Estimated by a model fitted to DFT

surrogate r²SCAN predicts that O-vacancy-assisted migration of O-site S in corundum Al2O3 (doubly negative) has a migration barrier of 5.34 eV.
estimated r²SCAN predicts that Te migration by the vacancy mechanism in GaN (P63mc) (wurtzite, on N's site, paired with a vacancy of N, charge +4) has a migration barrier of 3.32 eV.
estimated HSE predicts that Li on Si's site next to a vacancy of Si in 4H-SiC (P63mc) has a binding energy (positive if they attract) (Li_Si(+1) + v_Si(0) → Li_Si–v_Si(+1)) of 1.42 eV.
estimated HSE predicts that the vacancy-Zr pair (v_{Zr}–Zr_{O}) in monoclinic HfO4Zr (Pc) (ordered mixed crystal) (remark: shallow levels aren't counted) has a transition level above valence band (-2/-3) of 4.67 eV.
ML-HSE gives the Cr-N pair (Cr_{i}–N_{O}) in baddeleyite-type HfO2 (remark: shallow levels aren't counted) a transition level above valence band (0/-1) of 4.1 eV.
surrogate HSE gives the Zr-P pair (Zr_{B}–P_{N}) in cubic BN (F-43m) a binding energy (positive if they attract) (between neutral defects) of 0 eV.
surrogate HSE gives the P-Ga pair (P_{N}–Ga_{Si}) in beta-N4Si3 a binding energy (positive if they attract) (Ga_Si(0) + P_N(+1) → Ga_Si–P_N(+1)) of 2 eV.
estimated r²SCAN gives Co hopping between interstitial positions in monoclinic O2Zr (doubly positive) a migration barrier of 3.15 eV.